ML-r²SCAN+rVV10 gives amorphous Si40Al21B20Ca19 oxide (remark: a learned potential made the glass) a formation energy per atom of -3.0 eV atom⁻¹. ML-r²SCAN+rVV10 gives the interface between TiAl (101) and Ta-ended Ta$_2$AlC (0001) (remark: this method failed a lab check) a work of interfacial separation per unit area of 4.5 J/m². ML-r²SCAN+rVV10 with HSE06 band edges predicts that Cu$_3$AsS$_4$ (110) on top of BaTe$_3$ (001) has a valence band offset E$_v$(Cu$_3$AsS$_4$) − E$_v$(BaTe$_3$) of 0.6 eV. ML-r²SCAN+rVV10 gives Hf$_{0.3}$W$_{0.25}$Zr$_{0.23}$Nb$_{0.22}$O$_{2.36}$ glass (remark: a learned potential made the glass) a formation energy per atom of -3.1 eV atom⁻¹. ML-r²SCAN gives amorphous SiO$_2$/HfO$_2$ with a mixed-oxide dipole layer (50% Pm, 50% Zr, 3.6×10¹⁴ cations/cm²) (remark: a learned potential made the glass; this method failed a lab check; the HfO2 is largely crystalline) a threshold voltage shift of -0.33 V. ML-HSE gives SrCaSi2Bi4O12 (space group Cc) an optical permittivity ε$_{opt}$ of 4.2. ML-RPBE predicts that a (111) slab of Rh$_2$PtGe (space group Cmcm, orthorhombic) has an OH adsorption energy (RPBE) of 0.3 eV. ML-r²SCAN+rVV10 predicts that Fm-3m SrO(100) on P6422 TaSi2(0001) (remark: this method failed a lab check) has an interface separation energy of 1.4 J/m². an ML model of a dielectric-dependent hybrid + spin-orbit coupling gives the junction between NaTaO$_3$ and LaSc$_{0.75}$Ga$_{0.25}$O$_3$, (001) orientation, at the in-plane lattice constant of LaGaO$_3$ (remark: this method failed a lab check) a valence band offset E$_v$(NaTaO$_3$) − E$_v$(LaGa$_{0.25}$Sc$_{0.75}$O$_3$) of -0.4 eV. ML-r²SCAN with HSE06 band edges gives N at the O position (N$_{O}$) in Na$_2$SiOS$_2$ (space group Cmc2$_1$, orthorhombic) (remark: further charges may be stable) an ε(0/-1) − E$_v$ of 1.7 eV. an ML model of a learned potential predicts that Ge$_{0.45}$Se$_{0.55}$ glass has a ρ of 4.6 g/cc. ML-r²SCAN+U gives the (311) surface of BeZnMo2OF10 (space group F-43m) (from the bulk band edges) an E$_{vac}$ − E$_{VBM}$ of 7.6 eV. an ML model of a dielectric-dependent hybrid + spin-orbit coupling gives the junction between Pb$_{0.5}$Ba$_{0.5}$HfO$_3$ and Pb$_{0.5}$Sr$_{0.5}$TiO$_3$, (001) orientation, at the in-plane lattice constant of KNbO$_3$ (remark: this method failed a lab check) a conduction band offset E$_c$(Sr$_{0.5}$Pb$_{0.5}$TiO$_3$) − E$_c$(Ba$_{0.5}$Pb$_{0.5}$HfO$_3$) of -0.8 eV. ML-r²SCAN predicts that amorphous SiO2/HfO2 with an oxide layer of 75% Pr and 25% Na (remark: a learned potential made the glass; this method failed a lab check; the HfO2 is largely crystalline) has a threshold voltage shift of -0.95 V. ML-HSE predicts that a (01-11) slab of Cu$_{12}$SbO$_4$(PO$_4$)$_3$ (space group P3m1, trigonal) (from the bulk band edges) has an E$_{vac}$ − E$_{VBM}$ of 5.9 eV. ML-r²SCAN predicts that a (100) slab of Y$_2$NiIrB$_2$N$_2$ (space group P-4m2, tetragonal) has a work function of 3.4 eV. ML-r²SCAN+rVV10 predicts that amorphous Mo oxide (remark: a learned potential made the glass) has a formation energy per atom of -2.2 eV atom⁻¹. ML-r²SCAN gives PdSn$_4$O$_{10}$ (space group Pmn2$_1$, orthorhombic) (remark: without LO-TO splitting) a highest Γ-point phonon frequency of 759 1/cm. ML-r²SCAN, quasi-harmonic to first order predicts that DyCr$_2$FeGe$_3$ (space group P-3m1, trigonal) has an average linear CTE at 300 K (r2SCAN) of 13 10⁻⁶/K. ML-r²SCAN+rVV10 gives tetragonal Pb2AgNiZn2 (space group I-4c2, no. 120) an estimated band gap of 0.0 eV. ML-r²SCAN+rVV10 gives single-layer HfSe$_2$ supported on AuIn$_2$ (111) a work of adhesion W$_{adh}$ for rigid separation of 0.5 J/m². ML-r²SCAN predicts that amorphous ZrO$_2$ covered by crystalline W$_3$AlN$_4$, interfacial oxygen 7 nm⁻² (remark: a learned potential made the glass; this method failed a lab check) has an effective work function of 4.6 eV. ML-r²SCAN gives TaV5Mn6 (space group Cmmm) a shear modulus of 76 GPa. ML-r²SCAN+rVV10 predicts that CaO (100) with a ScF$_3$ (110) overlayer (remark: this method failed a lab check) has an interface separation energy of 0.8 J/m².